Approximate values from a learned model for real and hypothetical materials

When Sc5Si3/InGaAs2(110) is calculated with ML-r²SCAN, the interfacial energy is -0.6 J m⁻².

We ran ML-r²SCAN+U and HSE06 on barium strontium cobalt oxide (BaSr2CoO5) [I4/mcm] and found that its static k value is 19.